| Compound | Functional | Remark | ρ [g/cm^3] |
|---|---|---|---|
| a-Si0.64Ti0.33B0.03O1.013N0.648 | ML-r²SCAN+rVV10 | a learned potential made the glass | 3.05 |